A fitted model's guesses for materials that may not exist.

At the ML-r2SCAN+rVV10 with HSE06 band edges level, Cu2HgSiTe4 (001) with a TbMg (110) overlayer (remark: this method failed a lab check; 4f levels left out) shows an n-type barrier height of 0.4 eV. According to ML-HSE06, the (103) facet of orthorhombic SrHfO3 (strontium hafnate) (Imma) (from the bulk band edges) has an IP of 7.0 eV. According to ML-r2SCAN+rVV10, the (10-10) surface of Ag6SbS2 (P-3m1) has an E_surf of 0.6 J m-2. At the ML-HSE06 level, trigonal GaSiO3 (0001) (P-31m) (from the bulk band edges) shows an IP of 6.9 eV.